Surrogate-model predictions

According to ML-predicted HSE06, the nearest-neighbour pair of In on the Hf sublattice and Br occupying one O site in baddeleyite-type HfO2 has a neutral complex dissociation energy of 5.54 eV.

At the ML-estimated HSE06 level, Fe hopping via vacancies in SiC (F-43m) (3C, on Si's site, paired with a vacancy of Si, charge +3) shows a migration barrier of 6.09 eV.